Surrogate-model predictions

| Crystal | Symmetry | Case | Method | Remark | Result |
|---|---|---|---|---|---|
| TiO2 | P42/mnm | Sb interstitial carrying total charge -1, rutile | estimated r2SCAN | - | hopping barrier for long-range diffusion 1.16 eV |
| cubic diamond (C) | - | nearest-neighbour configuration of an interstitial H atom and the Bi-on-C substitution | ML-estimated HSE06 | - | E_B (neutral) 2.04 eV |
| Hf0.5Zr0.5O2 in hafnia's polar orthorhombic form, with Hf and Zr in alternate (001) planes | - | 1NN complex of one C atom in place of a host O atom with In at a site normally held by Zr | ML-HSE06 | - | stabilization energy of the pair in C_O(-2) + In_Zr(-1) → C_O–In_Zr(-3) -0.2 eV |
| bixbyite In2O3 | Ia-3 | S_O substitution paired with Zr in place of one In atom | estimated HSE06 | shallow levels aren't counted | location of ε(+7/+5) above the valence band edge 0.53 eV |
| α-Al2O3 | R-3c | B on Al's site next to Ca on Al's site | surrogate HSE06 | shallow levels aren't counted | transition level above valence band (+1/0) 0.88 eV |
| α-quartz SiO2 | - | I on O's site next to Y on Si's site | ML-HSE06 | - | binding energy with pair and constituents neutral 6.23 eV |
| monoclinic HfO2 | - | nearest-neighbor pair of Sc replacing a Hf atom and Fe substituting for Hf | estimated HSE06 | shallow levels aren't counted | transition level below conduction band (-1/-2) 4.28 eV |
| cubic BN | - | extra F atom between lattice sites immediately neighbouring one P atom in place of a host B atom | estimated HSE06 | - | energy lowering upon pairing, P_B(+2) + F_i(-1) → P_B–F_i(+1) 2.08 eV |
| wurtzite AlN | - | Ca_Al-N_Al complex | estimated HSE06 | - | binding energy (positive if they attract) (Ca_Al(0) + N_Al(+2) → Ca_Al–N_Al(+2)) 1.28 eV |
| InGaZnO4 | P2/m | Nb occupying one In site directly beside Sb at a site normally held by Ga, an ordered alloy | surrogate HSE06 | shallow levels aren't counted | location of ε(+3/+2) above the valence band edge 2.89 eV |
| 4H-SiC | - | nearest-neighbor pair of interstitial hydrogen and tellurium substituting for carbon | surrogate HSE06 | - | neutral-state association energy 2.21 eV |
| Ge-I | - | nearest-neighbor pair of a Li_i interstitial and a chromium atom at an interstitial site | surrogate HSE06 | shallow levels aren't counted | transition level for +2/+1 relative to the VBM 0.33 eV |
| rhombohedral LaAlO3 | R-3c | As on La's site next to Ga on Al's site | ML-estimated HSE06 | shallow levels aren't counted | transition level below conduction band (0/-2) 1.47 eV |
| hexagonal La2O3 | - | Ni interstitial as a nearest neighbour of Cd on the La sublattice | ML-HSE06 | shallow levels aren't counted | +1/0 thermodynamic level (from VBM) 2.41 eV |
| zinc-blende ZnS | F-43m | Ni_Zn-V_Zn complex | ML-predicted HSE06 | shallow levels aren't counted | CBM-referenced depth of ε(-1/-2) 2.36 eV |
| β-Ga2O3 | - | nearest-neighbour configuration of the F-on-O substitution and an extra Na atom between lattice sites | ML-HSE06 | - | binding energy of the neutral pair -0.34 eV |